Estimates for ideal, clean interfaces

I4/mmm Hf3Te2(001) on P63/mmc Re(0001) / surrogate r2SCAN+rVV10 / work of separation per unit area 1.41 J/m2
Cmcm TiSi2(010) on R-3m NaInSe2(10-14) / surrogate r2SCAN+rVV10 (remark: this method failed a lab check: work of separation) / work of separation per unit area 1.39 J/m2
Ta2C(0001) on a CoGe(001) substrate / surrogate r2SCAN+rVV10 / work of separation per unit area 4.61 J/m2
Cr2AlC(0001) on a Fe2B(101) substrate / surrogate r2SCAN+rVV10 / work of separation per unit area 5.24 J/m2
Ti2C(110) on a Mg2Si(110) substrate / surrogate r2SCAN+rVV10 (remark: this method failed a lab check: work of separation) / work of separation per unit area 2.94 J/m2
CuAl(10-1) on a ZrTe(11-20) substrate / surrogate r2SCAN+rVV10 / work of separation per unit area 1.94 J/m2
TaB2(0001) on an AlGaN2(100) [wurtzite (11-20)] substrate / surrogate r2SCAN+rVV10 (remark: this method failed a lab check: work of separation) / work of separation per unit area 3.12 J/m2
P63/mcm Ta5N6(10-10) on I4/mcm Nb5Si3(100) / surrogate r2SCAN+rVV10 / work of separation per unit area 4.52 J/m2
Cmcm ZrSi2(010) on Fd-3m C(111) / surrogate r2SCAN+rVV10 (remark: this method failed a lab check: work of separation) / work of separation per unit area 5.26 J/m2
PdSb2(100) on a Cu(111) substrate / surrogate r2SCAN+rVV10 / work of separation per unit area 1.86 J/m2
ZrTe5(010) on a Mg2Si(111) substrate / surrogate r2SCAN+rVV10 (remark: this method failed a lab check: work of separation) / work of separation per unit area 0.41 J/m2
HfTe2(0001) on a Lu2Si2O7(110) substrate / surrogate r2SCAN+rVV10 (remark: this method failed a lab check: work of separation) / work of separation per unit area 0.37 J/m2
Sn(110) on a BaHfN2(001) substrate / surrogate r2SCAN+rVV10 (remark: this method failed a lab check: work of separation) / work of separation per unit area 0.97 J/m2
R32 Ni3Se2(01-12) on Pnnm PtGe2(110) / surrogate r2SCAN+rVV10 / work of separation per unit area 1.36 J/m2
NiAl(110) on top of C49-structured ZrSi2(001) / surrogate r2SCAN+rVV10 (remark: this method has passed no lab check, and failed one on pairs that react) / interface separation energy 2.71 J/m2
Ir3Ge7(110) on a PtAs2(110) substrate / surrogate r2SCAN+rVV10 (remark: this method failed a lab check: work of separation) / work of separation per unit area 2.22 J/m2